Calculated results with some random noise added

Calculations on the Al_Hf-F_O complex in ordered Hf0.5Zr0.5O2 (Pc) (modeled as an ordered alloy) with approximate HSE06 (remark: the host may rearrange around Al_Hf(+1)) yield a pair binding energy for Fermi level at the host's own trapped hole's level (energy cost of separating the pair) of -0.25 eV.